{"compound": "interface between Re(0001) and Y2Si2O7(111)", "method": "ML-r2SCAN+rVV10 with HSE06 band edges", "n-type SBH [eV]": 2.3}
{"compound": "In0.0625Al0.3125Ga0.625N/Al0.6875Ga0.3125N interface, strained to GaN (0001)", "method": "ML-HSE06 with spin–orbit coupling", "remark": "this method failed a lab check", "ΔEc (Al0.6875Ga0.3125N relative to In0.0625Al0.3125Ga0.625N) [eV]": 0.7}
{"compound": "amorphous 58.7La2O3-34.7SnO2-6.6Al2O3 (mol%)", "method": "ML-r²SCAN", "remark": "a learned potential made the glass", "static dielectric constant ε0": 22}
{"compound": "Bi2CrO6", "space_group": "P21", "method": "ML-r²SCAN", "ε(0)": 27}
{"compound": "mercury zinc oxide (HgZn3O4)", "space_group": "Pmn21", "system": "T = 300 K", "method": "ML-r²SCAN", "phonon thermal conductivity of the isotopically pure crystal [W/(m·K)]": 4}
{"compound": "amorphous Zr44Al26Lu18Hf12 oxide", "method": "ML-r2SCAN+rVV10", "remark": "a learned potential made the glass", "Young's modulus (Y) [GPa]": 138}
{"compound": "interface between Nb(110) and RuB2(110)", "method": "ML-r2SCAN+rVV10", "remark": "this method failed a lab check", "ideal work of separation (W_sep) [J/m^2]": 4.9}
{"compound": "strontium manganese iron oxide (Sr6Mn2Fe2O13)", "space_group": "Cmmm", "method": "ML-HSE", "optical permittivity ε_opt": 4.9}
{"compound": "CdGaSbSe", "space_group": "R3m", "system": "Li substitutional on Cd", "method": "ML-DD-RSH-CAM", "remark": "further charges may be stable", "(0/−1) thermodynamic transition level above the valence band edge [eV]": 0.0}
{"compound": "C2Nb4PSb", "space_group": "P-6m2", "system": "(10-10) slab", "method": "ML-RPBE", "RPBE adsorption energy of H [eV]": -0.3}
{"compound": "largely disordered AlY/ZrO2 stack", "method": "ML-r²SCAN", "remark": "a learned potential made the glass; this method failed a lab check", "gate electrode EWF [eV]": 3.5}
{"compound": "Sr5Hf3Sn2S15", "space_group": "Pm", "method": "ML-r2SCAN+rVV10", "shear elastic modulus [GPa]": 29}